BaPd(CO3)F2 (Pbcm, orthorhombic), at 300 K by ML-DFT (r2SCAN) -> frequency ω at which the normalized cumulative κL reaches 50% 47 1/cm
Cd2Zr2As3P (C2, monoclinic), at 300 K by ML-DFT (r2SCAN) -> frequency ω at which the normalized cumulative κL reaches 50% 33 1/cm
magnesium titanium oxide MgTiO3 (R-3, rhombohedral), at 300 K by ML-r²SCAN+U -> frequency ω at which the normalized cumulative κL reaches 50% 99 1/cm
CaCsO2 (Pna21), at 300 K by ML-DFT (r2SCAN) -> frequency ω at which the normalized cumulative κL reaches 50% 39 1/cm
MgBe4CN2 (R-3m), at 300 K by ML-DFT (r2SCAN) -> frequency ω at which the normalized cumulative κL reaches 50% 228 1/cm
BiPTeS3 (P1, triclinic), at 300 K by ML-DFT (r2SCAN) -> frequency ω at which the normalized cumulative κL reaches 50% 22 1/cm
barium phosphide BaP3 (C2/m, monoclinic), at 300 K by ML-DFT (r2SCAN) -> frequency ω at which the normalized cumulative κL reaches 50% 41 1/cm
TbHO (P4/nmm, tetragonal), at 300 K by ML-DFT (r2SCAN) -> frequency ω at which the normalized cumulative κL reaches 50% 63 1/cm
Sn2P3S3 (I422, tetragonal), at 300 K by ML-DFT (r2SCAN) -> frequency ω at which the normalized cumulative κL reaches 50% 31 1/cm
KAsS2 (P21/c), at 300 K by ML-DFT (r2SCAN) -> frequency ω at which the normalized cumulative κL reaches 50% 36 1/cm
potassium manganese oxide K2MnO2 (Ibam, orthorhombic), at 300 K by ML-r²SCAN+rVV10 -> frequency ω at which the normalized cumulative κL reaches 50% 55 1/cm
Rb8SnP4 (Fd-3m), at 300 K by ML-DFT (r2SCAN) -> frequency ω at which the normalized cumulative κL reaches 50% 22 1/cm